At the ML-r2SCAN level, Ca₃NSr(101̄) [P2₁/c] shows a surface energy σ of 0.5 J m⁻².